# Estimates from a network trained on simulations for materials that may not exist (not simulated directly)

- InGa3P4 in P-43m, Ga vacancy, in the growth that favours it most: ML-r2SCAN with HSE06 band edges (remark: further charges may be stable) formation energy for EF in the middle of the band gap 2.86 eV
- Cd4BeSe5 in I-4, Al on Be's site, in the growth that favours it most: ML-r2SCAN+rVV10 with HSE06 band edges (remark: further charges may be stable) formation energy for EF in the middle of the band gap -0.70 eV